Surrogate-model predictions

Calculations on the cubic Pt (111)/tetragonal CaCrO4 (101) interface with surrogate r2SCAN+rVV10 (remark: this method failed a lab check: work of separation) yield a work of separation of 0.8 J/m^2.
With surrogate r2SCAN+rVV10, we obtain for I4/mcm Pt3Ge(112) on Fm-3m Al(100) a work of separation of 3.9 J/m^2.
Calculations on the cubic ScNi2 (100)/orthorhombic TaNi3 (010) interface with surrogate r2SCAN+rVV10 yield a work of separation of 4.3 J/m^2.
With surrogate r2SCAN+rVV10, we obtain for P63/mmc Hf(10-11) on Fm-3m NiSi2(111) a work of separation of 3.6 J/m^2.
With surrogate r2SCAN+rVV10, we obtain for Fm-3m HoTe(100) on Pm-3n Nb3Pt(110) a work of separation of 2.4 J/m^2.
Calculations on the rhombohedral Ti8C5 (01-15)/hexagonal NbSe2 (0001) interface with surrogate r2SCAN+rVV10 yield a work of separation of 2 J/m^2.
With surrogate r2SCAN+rVV10, we obtain for the orthorhombic BaTiO3 (100)/tetragonal HfO2 (001) interface a work of separation of 1.7 J/m^2.
With surrogate r2SCAN+rVV10, we obtain for the hexagonal Mg (10-10)/tetragonal GdVO4 (110) interface (remark: this method failed a lab check: work of separation) a work of separation of 1.2 J/m^2.
With surrogate r2SCAN+rVV10, we obtain for the hexagonal YB2 (10-11)/hexagonal ScB2 (10-11) interface a work of separation of 2.4 J/m^2.
With surrogate r2SCAN+rVV10, we obtain for the orthorhombic MoO3 (100)/cubic KH (110) interface a work of separation of 0.8 J/m^2.
With surrogate r2SCAN+rVV10, we obtain for Nb(110) on CoSi2(110) (fluorite structure) (remark: this method has passed no lab check, and failed one on pairs that react) a work of separation of 4.2 J/m^2.
With surrogate r2SCAN+rVV10, we obtain for the tetragonal Pr2O2Te (103)/cubic ZnSe2 (110) interface a work of separation of 1 J/m^2.
Calculations on Pm-3m ThRh3(111) on Fm-3m CoSi2(111) with surrogate r2SCAN+rVV10 yield a work of separation of 3.7 J/m^2.
With surrogate r2SCAN+rVV10, we obtain for Pm-3m LaMg(110) on Pmmn TaNi3(001) a work of separation of 3.4 J/m^2.
Calculations on the hexagonal NbSe2 (0001)/cubic Cu2O (111) interface with surrogate r2SCAN+rVV10 (remark: this method failed a lab check: work of separation) yield a work of separation of 0.9 J/m^2.
Calculations on P-3m1 Sc2C(0001) on P-3m1 Ba5Nb4O15(0001) with surrogate r2SCAN+rVV10 (remark: this method failed a lab check: work of separation) yield a work of separation of 1.9 J/m^2.
Calculations on the cubic Ca2Ta2O7 (100)/orthorhombic SrCO3 (101) interface with surrogate r2SCAN+rVV10 yield a work of separation of 0.8 J/m^2.
With surrogate r2SCAN+rVV10, we obtain for the cubic Nb3Te (110)/orthorhombic Ba3GeO (010) interface (remark: this method failed a lab check: work of separation) a work of separation of 1.6 J/m^2.
Calculations on the rhombohedral Bi4Se3 (0001)/tetragonal NbPd3 (112) interface with surrogate r2SCAN+rVV10 yield a work of separation of 1.4 J/m^2.
With surrogate r2SCAN+rVV10, we obtain for the orthorhombic CdP2 (100)/orthorhombic SnWO4 (010) interface a work of separation of 0.7 J/m^2.
With surrogate r2SCAN+rVV10, we obtain for Pd-terminated delafossite-structured PdCoO2 (0001) covered by Al3Sc (111) (remark: this method has passed no lab check, and failed one on pairs that react) a work of separation of 5.2 J/m^2.
Calculations on the cubic ThP (100)/tetragonal Zr5Te4 (110) interface with surrogate r2SCAN+rVV10 yield a work of separation of 1.1 J/m^2.
With surrogate r2SCAN+rVV10, we obtain for P-3m1 Ti2O(10-10) on P4/mmm FeNi(001) a work of separation of 5.1 J/m^2.
With surrogate r2SCAN+rVV10, we obtain for the orthorhombic AlInN2 (010) [wurtzite (10-10)]/orthorhombic CdP2 (010) interface a work of separation of 1.1 J/m^2.
Calculations on I4/mmm Gd2BiO2(101) on P3121 Te(10-10) with surrogate r2SCAN+rVV10 (remark: this method failed a lab check: work of separation) yield a work of separation of 0.9 J/m^2.
With surrogate r2SCAN+rVV10, we obtain for the orthorhombic Ru5Si3 (110)/cubic AgI (110) interface (remark: this method failed a lab check: work of separation) a work of separation of 1.4 J/m^2.
Calculations on the orthorhombic ZrPtGe (101)/hexagonal VB2 (10-11) interface with surrogate r2SCAN+rVV10 yield a work of separation of 2.8 J/m^2.
With surrogate r2SCAN+rVV10, we obtain for the hexagonal Zr (0001)/tetragonal AgGaTe2 (103) interface (remark: this method failed a lab check: work of separation) a work of separation of 2.3 J/m^2.
With surrogate r2SCAN+rVV10, we obtain for the cubic CuAu3 (111)/trigonal BaMg2Sb2 (0001) interface (remark: this method failed a lab check: work of separation) a work of separation of 1.3 J/m^2.
Calculations on the cubic TiRe (110)/rhombohedral RbNdSe2 (0001) interface with surrogate r2SCAN+rVV10 (remark: this method failed a lab check: work of separation) yield a work of separation of 0.5 J/m^2.
With surrogate r2SCAN+rVV10, we obtain for the trigonal MgBe2N2 (0001)/rhombohedral B6P (01-12) interface a work of separation of 2.4 J/m^2.
Calculations on the hexagonal Mo2GaC (0001)/orthorhombic Sr2PdO3 (001) interface with surrogate r2SCAN+rVV10 (remark: this method failed a lab check: work of separation) yield a work of separation of 1.7 J/m^2.